Approximate values from a learned model for known or invented materials (not first-principles results).

Calculations on the (110) surface of silver tetrathioarsenate [I-42m, #121] with ML-r2SCAN+rVV10 yield a surface energy of 0.41 J/m2.

Calculations on the (01-15) surface of C3 Ga2 Ni5 [R-3m, #166] with ML-GGA-PBEsol yield a surface energy of 1.43 J/m2.

With ML-r2SCAN meta-GGA, we obtain for the (013) surface of C1 N2 Ta3 [Immm, #71] a surface energy of 1.79 J/m2.

Calculations on the (101) surface of Be2 S5 Zn3 [I-4m2, #119] with ML-r2SCAN meta-GGA yield a surface energy of 0.65 J/m2.

Calculations on the (110) surface of La4 Nb3 S8 Sb3 [Pnma, #62] with ML-r2SCAN meta-GGA yield a surface energy of 0.81 J/m2.

With ML-r2SCAN meta-GGA, we obtain for the (10-10) surface of Bi1 Ga3 S6 [P-31c, #163] a surface energy of 0.22 J/m2.

With ML-r2SCAN+rVV10, we obtain for the (116) surface of As1 Ga1 In2 [I-42d, #122] a surface energy of 0.66 J/m2.

Calculations on the (11-23) surface of Br2 Ca1 H3 N1 [R3m, #160] with ML-r2SCAN meta-GGA yield a surface energy of 0.21 J/m2.